{"formula": "RbTi2IO8", "sg": "Cmmm, orthorhombic", "xc": "ML-r2SCAN", "effective mass of electrons [m₀]": 0.88}
{"formula": "ZrTi2O6", "sg": "P-31m", "case": "(0001) surface, from the bulk band edges", "xc": "ML-r2SCAN", "ionization energy [eV]": 8.25}
{"formula": "TiAl(101) on C(001) (diamond structure)", "xc": "ML-r2SCAN+rVV10 with HSE06 band edges", "electron injection barrier [eV]": 4.12}
{"formula": "ZrNi2Au2", "sg": "I4/mmm, tetragonal", "case": "(103) surface", "xc": "ML-r2SCAN", "vacuum work function [eV]": 4.44}
{"formula": "amorphous Sb13Si22S40Te25", "xc": "an ML model of a learned potential", "mass density (ρ) [g/cm3]": 3.30}
{"formula": "K2Ac7Y2IO18", "sg": "P-1, triclinic", "case": "O interstitial migration, ion charge: -2, path: the easiest", "xc": "ML-HSE06 on a learned potential's paths", "migration energy barrier [eV]": 1.28}
{"formula": "Ba5Ge2O9", "sg": "P321, trigonal", "case": "H_i", "xc": "ML-r2SCAN with HSE06 band edges", "remark": "further charges may be stable", "(0/−) acceptor level above the valence band [eV]": 3.47}
{"formula": "Na4GaP10", "sg": "R3m, rhombohedral", "xc": "ML-r2SCAN", "modulus of rigidity [GPa]": 14.5}
{"formula": "Ba3In gate electrode on amorphous silica", "xc": "ML-r2SCAN", "remark": "a learned potential made the glass; this method failed a lab check", "EWF [eV]": 2.79}
{"formula": "AgMnIn2Te4", "sg": "Fmm2, orthorhombic", "case": "(001) surface", "xc": "ML-BEEF-vdW, on RPBE's structures", "energy of adsorption Ead of carbon at the BEEF-vdW level [eV]": 4.40}
{"formula": "Ge2As2Te5 (0001) [P-3m1]/lanthanum gallate (110) [Pnma] heterojunction, lattice match 3", "xc": "ML-r2SCAN+rVV10 with HSE06 band edges", "VBO (Ge2As2Te5 − LaGaO3) [eV]": 2.53}
{"formula": "Mg7Be8InS16", "sg": "P1, triclinic", "xc": "ML-HSE06", "predicted band gap [eV]": 1.44}
{"formula": "Si0.59Na0.29Mg0.12O1.445 glass", "xc": "ML-r2SCAN+rVV10", "remark": "a learned potential made the glass", "energy of formation [eV per atom]": -2.84}
{"formula": "gallium antimonide (110) [F-43m]/InGaN2 (010) [Pmc21] [wurtzite (10-10)] heterojunction", "xc": "ML-r2SCAN+rVV10 with HSE06 band edges", "VBO (GaSb − InGaN2) [eV]": 1.45}
{"formula": "monolayer MoSi2N4/graphite", "xc": "ML-r2SCAN+rVV10", "unrelaxed work of separation W_sep [J/m^2]": 0.35}
{"formula": "La3Rh2Au", "sg": "P4/mmm", "xc": "ML-r2SCAN", "predicted band gap [eV]": 0.00}